Surrogate-model predictions

SnO(001) covered by Co₂MnSi(211) | surrogate r2SCAN+rVV10 (remark: this method failed a lab check: work of separation) | interface separation energy 1.33 J/m2
cubic LaAlO₃(110) covered by Pt₂B(0001) | surrogate r2SCAN+rVV10 (remark: this method failed a lab check: work of separation) | interface separation energy 1.42 J/m2
I4/mcm RbN3(001) on Fm-3m PbS(110) | surrogate r2SCAN+rVV10 | interface separation energy 0.4 J/m2
Sb₂Se₃(100) covered by LaPd₃(100) | surrogate r2SCAN+rVV10 (remark: this method failed a lab check: work of separation) | interface separation energy 1.78 J/m2